Throughout this document, values are a machine-learned model's estimates of what the named functional would produce, not calculations or measurements. Some random noise has been added.

Checked the ML-estimated HSE06 hybrid DFT binding energy (positive if they attract) (between neutral defects) for a defect pair of a silicon vacancy and calcium at the germanium position in zinc-blende Si₀.₅Ge₀.₅ (F4̄3m, compositionally ordered alloy) and got 3.4 eV.
Checked the ML-estimated r²SCAN+rVV10 work of separation after relaxation for Cd (0001) in contact with B-terminated NbB2 (0001) (aluminium diboride structure) across an interface containing N at a dose of 1.2e15 cm^-2 (remark: this method has passed no lab check, and failed one on pairs that react) and got about 0.9 J/m^2.
The binding energy (positive if they attract) (between neutral defects) for P on Te's site next to interstitial Mn in ZnTe (F-43m), according to ML-estimated HSE06 hybrid DFT, is 2.1 eV.
Using ML-estimated r2SCAN meta-GGA, we find that the relaxed interfacial work of separation for a layer of Au (111) on a substrate of Ti-terminated TiB2 (0001) (aluminium diboride structure) with Al at a dose of 1.3e15 cm^-2 sandwiched between them (remark: not checked against measurements) is 2.60 J/m^2.
The ML-estimated HSE06 hybrid DFT functional places the sequential binding energy (energy with which the preformed neutral cluster holds one further neutral interstitial) for one Ta atom in an interstitial position attached to a vacancy whose nearest neighbours include one P in diamond cubic Si (Fd3̄m) at about 3.5 eV.
We report the ML-estimated HSE06 hybrid DFT binding energy (positive if they attract) (between neutral defects) for the Si-Ni pair (Si(O)–Niᵢ) in corundum (Al₂O₃) as about 4.9 eV.
With the ML-estimated r2SCAN meta-GGA functional, the relaxed separation energy per unit area for a film of RuAl (110) on In2O3 (110) (bixbyite structure) with 12.4 atoms/nm² of S at the interface (remark: not checked against measurements) works out to 0.2 J/m^2.
The binding energy (positive if they attract) (between neutral defects) obtained with ML-estimated HSE06 hybrid DFT for the Ni–Fe complex (Ni$_{Ti}$–Fe$_{i}$) in rutile TiO$_{2}$ is about 3.31 eV.
If you need the trapping energy (energy released when the neutral cluster binds one more neutral interstitial) for the defect in diamond cubic Si made by adding vanadium at an interstitial site to a complex of one vacancy and one S on adjoining lattice sites, ML-estimated HSE06 hybrid DFT gives about 2.58 eV.
The work of adhesion (energy per area to part the interface into relaxed surfaces, leaving the impurity where the energy is lower) for Al (001)/TiSi2 (001) (C49 structure) with B at an areal density of 3.2 nm^-2 between film and substrate (remark: not checked against measurements), according to ML-estimated r2SCAN meta-GGA, is 1.8 J/m^2.
Based on ML-estimated HSE06 hybrid DFT, the defect binding energy (pair and separate parts all uncharged, positive means bound) for H substituting for Se as a nearest neighbour of the Ga-on-Mo substitution in monolayer MoSe2 is estimated at 1.26 eV.
The ML-estimated r2SCAN meta-GGA value of the solute segregation energy (energy with the dopant at its preferred interface site less that with it in the semiconductor) for Ga at a site normally held by Si at the interface that Si (111) forms with CuAl (remark: an idealized interface) is -1.10 eV.
Modelling Ca on Si (100) with an interstitial Hf atom at the interface (remark: an idealized interface) with ML-estimated r2SCAN meta-GGA, one finds that the dopant segregation energy (positive if the dopant prefers the semiconductor interior to every interface site) is -1.3 eV.
For the binding energy (neutral pair from neutral constituents, positive if bound) of substitutional Re on the Al site neighboring substitutional As on the O site (ReAl–AsO) in θ-alumina (C2/m), ML-estimated HSE06 hybrid DFT yields 1.7 eV.
The ML-estimated HSE06 hybrid DFT prediction for the binding energy for neutral pair from neutral constituents (positive = bound) of a C–Se defect pair ($\mathrm{C_{Zr}}$–$\mathrm{Se_{O}}$) in ordered Hf$_{0.5}$Zr$_{0.5}$O$_2$ (Pc, alloy with ordered site occupancy) is 1.0 eV.
What does ML-estimated r2SCAN meta-GGA give for the segregation energy of the Zr_i defect at the interface that Si (100) forms with BeAu (remark: an idealized interface)? about -2.7 eV.
For the binding energy E_b for neutral defects (isolated defects minus complex) for O on C's site next to interstitial Pt in 4H-SiC (P63mc), the ML-estimated HSE06 hybrid DFT value is about 3.3 eV.
